# Predictions of a model fitted to DFT (not calculations)

Calculations on glassy Si₀.₈₄Sc₀.₁₆O₁.₉₂ with ML-r2SCAN (remark: a learned potential made the glass) yield an estimated electronic band gap taking tail states into account of 4.58 eV.

With ML-HSE06, we obtain for amorphous Al45Si44Ti11 oxide (remark: a learned potential made the glass) an estimated electronic band gap taking tail states into account of 4.50 eV.